Cs3RbPb5TeC4O12F4 [No. 160] | ML-hybrid DFT (HSE06) | predicted VBM–CBM gap 3.40 eV
CrCeN2 [No. 62] | ML-DD-RSH-CAM with spin-orbit coupling | predicted VBM–CBM gap 0.79 eV
Mo4Bi2LiRbO16 [No. 15] | ML-hybrid DFT (HSE06) | predicted VBM–CBM gap 4.00 eV
Mg3O2H2F4 [No. 58] | ML-hybrid DFT (HSE06) | predicted VBM–CBM gap 7.72 eV
Fe6Ge8Sb3N3 [Im-3m] | ML-hybrid DFT (HSE06) | predicted VBM–CBM gap 0.00 eV
Cs3SiH2WI8Cl4 [No. 2] | ML-hybrid DFT (HSE06) | predicted VBM–CBM gap 1.47 eV
NiSi3P3 [Cmcm] | ML-hybrid DFT (HSE06) | predicted VBM–CBM gap 0.00 eV
Zr4GaS8 [No. 216] | ML-hybrid DFT (HSE06) | predicted VBM–CBM gap 0.00 eV
YEuCl6 [No. 5] | ML-hybrid DFT (HSE06) | predicted VBM–CBM gap 2.34 eV
Sc3GaSi4O14 [P42/m] | ML-GW (G0W0 from r2SCAN) | predicted VBM–CBM gap 6.99 eV
PdSbO4 [No. 14] | ML-DD-RSH-CAM with spin-orbit coupling | predicted VBM–CBM gap 1.88 eV
RuCdMnO6 [No. 102] | ML-hybrid DFT (HSE06) | predicted VBM–CBM gap 1.23 eV
PdNiO3 [No. 148] | ML-hybrid DFT (HSE06) | predicted VBM–CBM gap 2.80 eV
GePO3F [No. 15] | ML-hybrid DFT (HSE06) | predicted VBM–CBM gap 5.29 eV
LiBaB9O15 [R3c] | ML-hybrid DFT (HSE06) | predicted VBM–CBM gap 7.49 eV
Fe2Mg9Sr3N10 [No. 14] | ML-GW (G0W0 from HSE06) | predicted VBM–CBM gap 2.54 eV